Surrogate-model predictions

monoclinic zirconium(IV) oxide (space group No. 14), pair made of nitrogen replacing oxygen and cadmium replacing zirconium
functional: ML-predicted HSE06
E_bind (EF = Ev + Eg/2, positive = bound): -0.43 eV

beta-Ga2O3 (space group C2/m), Mg on Ga's site next to Si on O's site
functional: ML-predicted HSE06
E_bind (neutral defects, positive = bound): 1.95 eV

cubic diindium trioxide, pair made of a vanadium interstitial defect and a chromium interstitial defect
functional: surrogate HSE06
E_bind (EF = Ev + Eg/2, positive = bound): -1.48 eV

magnesium monoxide, pair made of a fluorine interstitial defect and indium replacing magnesium
functional: ML-predicted HSE06
E_bind (In_Mg⁺¹ + Fᵢ⁺¹ ⇌ (In_Mg-Fᵢ)⁺², positive = bound): -0.56 eV

4H-carborundum, pair made of oxygen replacing carbon and nitrogen replacing silicon
functional: ML-HSE06
E_bind (N_Si⁰ + O_C⁰ ⇌ (N_Si-O_C)⁰, positive = bound): 3.01 eV

zinc monoxide, pair made of a cobalt interstitial defect and zirconium replacing zinc
functional: surrogate HSE06
E_bind (Zr_Zn⁺² + Coᵢ⁺¹ + e⁻ ⇌ (Zr_Zn-Coᵢ)⁺², positive = bound): -0.87 eV

InGaZnO4 (space group P2/m), Al on In's site next to Na on In's site, an ordered alloy
functional: estimated HSE06
E_bind (Al_In⁰ + Na_In⁻² ⇌ (Al_In-Na_In)⁻², positive = bound): 0.13 eV

cubic boron monoarsenide (space group No. 216), pair made of hafnium replacing boron and chlorine replacing arsenic
functional: surrogate HSE06
E_bind (Cl_As⁺² + Hf_B⁺¹ ⇌ (Cl_As-Hf_B)⁺³, positive = bound): -0.52 eV

cubic carbon (space group No. 227), pair made of a cobalt interstitial defect and iodine on a lattice site
functional: ML-predicted HSE06
E_bind (I_C⁺¹ + Coᵢ⁺¹ ⇌ (I_C-Coᵢ)⁺², positive = bound): -0.11 eV

cubic calcium difluoride, pair made of a calcium monovacancy and strontium replacing calcium
functional: ML-predicted HSE06
E_bind (Sr_Ca⁰ + V_Ca⁻¹ ⇌ (Sr_Ca-V_Ca)⁻¹, positive = bound): 0.33 eV

alpha-quartz GeO2 (space group P3121), Te on O's site next to Zn on Ge's site
functional: ML-HSE06
E_bind (n-type limit, EF = Ec, positive = bound): 0.83 eV

A-lanthanum sesquioxide, pair made of a lanthanum monovacancy and beryllium replacing lanthanum
functional: ML-predicted HSE06
E_bind (Be_La⁻¹ + V_La⁻¹ ⇌ (Be_La-V_La)⁻², positive = bound): 0.51 eV

Si2N2O (space group Cmc21), Ba on Si's site next to Sc on Si's site
functional: ML-HSE06
E_bind (neutral defects, positive = bound): 1.46 eV

elemental silicon, pair made of a chlorine interstitial defect and platinum on a lattice site
functional: ML-HSE06
E_bind (Pt_Si⁰ + Clᵢ⁺¹ ⇌ (Pt_Si-Clᵢ)⁺¹, positive = bound): 0.96 eV

rutile tin(IV) oxide, pair made of a nickel interstitial defect and magnesium replacing tin
functional: ML-HSE06
E_bind (p-type limit, EF = Ev, positive = bound): 1.67 eV

2H-MoS2 (space group P63/mmc), Ga on Mo's site next to Sr on Mo's site
functional: ML-estimated HSE06
E_bind (Ga_Mo⁻¹ + Sr_Mo⁻¹ ⇌ (Ga_Mo-Sr_Mo)⁻², positive = bound): 0.8 eV

cuprite red copper oxide, pair made of scandium replacing copper and magnesium replacing copper
functional: ML-estimated HSE06
E_bind (Mg_Cu⁰ + Sc_Cu⁺¹ ⇌ (Mg_Cu-Sc_Cu)⁺¹, positive = bound): 0.65 eV

monoclinic hafnium zirconate (space group No. 7), pair made of titanium replacing hafnium and arsenic replacing zirconium, an ordered alloy
functional: ML-estimated HSE06
E_bind (As_Zr⁻¹ + Ti_Hf⁻¹ ⇌ (As_Zr-Ti_Hf)⁻², positive = bound): 0.11 eV

alpha-Al2O3 (space group R-3c), Br on O's site next to Hf on Al's site
functional: ML-predicted HSE06
E_bind (Br_O⁺¹ + Hf_Al⁰ ⇌ (Br_O-Hf_Al)⁺¹, positive = bound): 0.36 eV

diamond-cubic Ge (space group Fd-3m), vanadium (V, which isn't a vacancy) on Ge's site next to interstitial H
functional: ML-HSE06
E_bind (neutral defects, positive = bound): 1.81 eV

rhombohedral LaAlO3 (space group R-3c), C on O's site next to Hf on La's site
functional: estimated HSE06
E_bind (C_O⁻² + Hf_La⁺¹ ⇌ (C_O-Hf_La)⁻¹, positive = bound): 0.9 eV

anatase TiO2 (space group I41/amd), Al on Ti's site next to Li on Ti's site
functional: surrogate HSE06
E_bind (neutral defects, positive = bound): 0.96 eV

wurtzite AlN (space group P63mc), Hf on Al's site next to Sn on Al's site
functional: ML-predicted HSE06
E_bind (neutral defects, positive = bound): 1.74 eV

cubic Sc2O3 (space group Ia-3), Ca on Sc's site next to interstitial C
functional: ML-predicted HSE06
E_bind (Ca_Sc⁻¹ + Cᵢ⁺² ⇌ (Ca_Sc-Cᵢ)⁺¹, positive = bound): 0.92 eV

gallium mononitride, pair made of a copper interstitial defect and iron replacing gallium
functional: estimated HSE06
E_bind (Fe_Ga⁰ + Cuᵢ⁺² ⇌ (Fe_Ga-Cuᵢ)⁺², positive = bound): 0.41 eV

h-boron nitride, pair made of gallium replacing boron and carbon replacing boron
functional: estimated HSE06
E_bind (C_B⁰ + Ga_B⁻² ⇌ (C_B-Ga_B)⁻², positive = bound): 0.44 eV

aluminium arsenide, pair made of magnesium replacing aluminum and chlorine replacing arsenic
functional: ML-HSE06
E_bind (EF = Ev + Eg/2, positive = bound): 1.37 eV

α-SnO (space group P4/nmm), P on O's site next to a vacancy of Sn
functional: ML-estimated HSE06
E_bind (p-type limit, EF = Ev, positive = bound): 1.65 eV

alpha-quartz silicon(IV) oxide (space group No. 154), pair made of magnesium replacing silicon and lutetium replacing silicon
functional: estimated HSE06
E_bind (neutral defects, positive = bound): 3 eV

monoclinic hafnium(IV) oxide, pair made of yttrium replacing hafnium and phosphorus replacing oxygen
functional: estimated HSE06
E_bind (P_O⁺⁵ + Y_Hf⁻¹ ⇌ (P_O-Y_Hf)⁺⁴, positive = bound): 1.45 eV

cubic yttrium sesquioxide, pair made of titanium replacing yttrium and beryllium replacing yttrium
functional: ML-predicted HSE06
E_bind (Be_Y⁰ + Ti_Y⁺¹ ⇌ (Be_Y-Ti_Y)⁺¹, positive = bound): 0.55 eV

gallium monophosphide, pair made of a manganese interstitial defect and a gallium antisite on the phosphorus site
functional: ML-HSE06
E_bind (Ga_P⁻¹ + Mnᵢ⁺¹ ⇌ (Ga_P-Mnᵢ)⁰, positive = bound): 1.69 eV